# A fitted model's guesses for real and hypothetical materials

At the ML-DFT-r2SCAN level, the (111) Ga6 La1 surface (C2/m) shows a surface energy of 0.71 J/m².
At the ML model of a learned potential level, amorphous Mg57Si36Ti7 oxynitride with 36% N shows a density of 2.92 g/cm³.
At the ML-DFT-r2SCAN level, Co1 K1 Mn4 O12 Zn2 (P-1) shows a shear modulus of 41.7 GPa.
At the ML-DFT-r2SCAN level, the (101) Ag1 Ca2 Ga2 surface (Immm) shows a surface energy of 0.82 J/m².
According to ML-r2SCAN+U+rVV10, RbTiCl6 (P21/m) has a hole mass of 5.1 m_e.
At the ML-r2SCAN with HSE06 band edges level, interstitial hydrogen (H(i)) in BiVO4 (BVO) (I41/amd) (remark: further charges may be stable) shows a transition level above valence band (+1/0) of 2.76 eV.
According to ML-DFT-r2SCAN, BiMo on amorphous Al2O3 (remark: a learned potential made the glass) has a unrelaxed work of separation of 0.17 J/m².
At the ML-r2SCAN+rVV10 with HSE06 band edges level, the NaCl(001)–Ni(111) interface shows an electron barrier of 2.73 eV.
According to ML-r2SCAN+rVV10, Ba1 S6 Te3 (Cmc21) has a mean lattice thermal conductivity with one isotope of each element at 300 K by the Boltzmann equation in r2SCAN of 0.66 W/(m K).
According to ML-r2SCANh, RaCa3Ti4O12 (P4/mmm) has an electronic permittivity of 5.26.
At the ML-r2SCAN with HSE06 band edges level, a native oxygen interstitial (O(i)) in Cu3 O5 Zn2 (P2/m) (remark: further charges may be stable) shows a transition level above valence band (0/-1) of 1.36 eV.
At the ML-r2SCAN+rVV10 with HSE06 band edges level, TiN(001) on ZrO2(101) (tetragonal zirconia structure) shows an electron barrier of 1.14 eV.